Formula & Method & Electron barrier [eV] \\
\hline
interface between Rh(001) and PbO(001) & ML-r2SCAN+rVV10 with HSE06 band edges & 0.85 \\